Estimates, from a fitted model

For each compound: ML-estimated workfunction [eV]; ML-estimated heat of formation [eV/atom]; ML-estimated thermal conductivity [W m⁻¹ K⁻¹]; ML-estimated Debye temperature [K]
NaZn₂O₄: 4.71, -1.31, 2.86, 360
AlTlTeSe₂ (R3̄m): 5.00, -0.62, 0.62, 150
Cs2.8Rb0.2As: 1.74, -0.48, 0.375, 110
IrO: 5.15, -0.42, 48.4, 310
LiDySe₂: 4.71, -1.90, 2.17, 250
LaSb₀.₉₇As₀.₀₃: 3.93, -1.36, 2.71, 230
Eu₀.₈₆Ba₀.₁₄MnO₃: 4.64, -2.78, 2.51, 450
Tm₃P₅: 3.89, -1.25, 4.04, 330
Ga1.98Ge0.02S3: 5.19, -1.04, 2.65, 310
Bi₁.₇₅Sb₀.₂₅Te₂.₀₉S₀.₉₁: 5.10, -0.21, 0.75, 170
ZrS0.4Te1.6 (P-3m1): 5.08, -1.18, 2.50, 200
CaAl: 3.10, -0.30, 32.1, 370
TlBi0.81Sb0.19Te2: 4.76, -0.25, 0.81, 160
KScSi₃O₈: 4.43, -3.25, 2.44, 560
LaCo₄P₉Ge₀.₆Si₂.₄: 4.94, -0.62, 5.2, 560
AlSe: 5.36, -0.98, 14.3, 240
Ca₂C: 2.45, -0.19, 5.8, 380
Ti₂H₈N₄SeO₂F₂: 5.23, -1.14, 1.49, 350
Ti₀.₁Nb₀.₉N: 3.88, -1.26, 21.5, 560
CuLa (P63/mmc): 2.85, -0.15, 17.2, 170
KNd2AgSe4: 4.19, -1.68, 1.18, 210
Te2As2S (R-3m): 5.08, -0.10, 1.07, 210
Sb₀.₅₂Bi₀.₄₈: 4.48, -0.03, 10.7, 160
Sr0.97Yb0.03: 2.56, -0.02, 22.9, 140